Estimated by a model fitted to DFT

Within surrogate r²SCAN+rVV10, the LaCuOS(101) [P4/nmm]/PbCl$_{2}$(101) [Pnma] interface is found to have a separation work of 0.75 J m-2.
Within surrogate r²SCAN+rVV10, the FeNi$_{3}$(111) [Pm$\bar{3}$m]/WC(11$\bar{2}$0) [P$\bar{6}$m2] interface is found to have a separation work of 4.29 J m-2.
Pnnm FeSe2(010) on P42/mnm SnO2(101) was studied in surrogate r²SCAN+rVV10, where its separation work equals 1.35 J m-2.
the SrTiO$_{3}$(110) [Pm$\bar{3}$m]/CdTe(110) [F$\bar{4}$3m] interface was studied in surrogate r²SCAN+rVV10, where its separation work equals 0.39 J m-2.
the Na$_{3}$OCl(110) [Pm$\bar{3}$m]/La$_{2}$Hf$_{2}$O$_{7}$(110) [Fd$\bar{3}$m] interface was studied in surrogate r²SCAN+rVV10, where its separation work equals 0.91 J m-2.
Within surrogate r²SCAN+rVV10, the Ni$_{3}$Si(100) [Pm$\bar{3}$m]/TiSi$_{2}$(010) [Fddd] interface is found to have a separation work of 4.32 J m-2.
Within surrogate r²SCAN+rVV10, the Pt(100) [Fm$\bar{3}$m]/ZrO$_{2}$(100) [Pca2$_{1}$] interface (remark: this method failed a lab check: work of separation) is found to have a separation work of 1.52 J m-2.
the PaIr$_{3}$(110) [Pm$\bar{3}$m]/W(100) [Im$\bar{3}$m] interface was studied in surrogate r²SCAN+rVV10, where its separation work equals 5.72 J m-2.
P63/mmc Ti2GaC(10-10) on F-43m ScAuSn(110) was studied in surrogate r²SCAN+rVV10 (remark: this method failed a lab check: work of separation), where its separation work equals 1.82 J m-2.
the VTc(110) [Pm$\bar{3}$m]/Cu(111) [Fm$\bar{3}$m] interface was studied in surrogate r²SCAN+rVV10, where its separation work equals 3.95 J m-2.
the Mo$_{3}$Ga(100) [Pm$\bar{3}$n]/RuAl(111) [Pm$\bar{3}$m] interface was studied in surrogate r²SCAN+rVV10, where its separation work equals 5.62 J m-2.
Within surrogate r²SCAN+rVV10, the Ti(0001) [P6$_{3}$/mmc]/As(0001) [R$\bar{3}$m] interface is found to have a separation work of 2.36 J m-2.
Within surrogate r²SCAN+rVV10, the CoGa(110) [Pm$\bar{3}$m]/KErS$_{2}$(0001) [R$\bar{3}$m] interface (remark: this method failed a lab check: work of separation) is found to have a separation work of 0.37 J m-2.
the Cu$_{3}$Au(110) [Pm$\bar{3}$m]/Sn(110) [I4$_{1}$/amd] interface was studied in surrogate r²SCAN+rVV10, where its separation work equals 2.12 J m-2.
P63/mmc Cd(10-10) on Pm-3m LaCd(110) was studied in surrogate r²SCAN+rVV10, where its separation work equals 1.72 J m-2.
Within surrogate r²SCAN+rVV10, I4/mmm Gd2BiO2(001) on I4/mcm Pt3Ge(101) is found to have a separation work of 3.09 J m-2.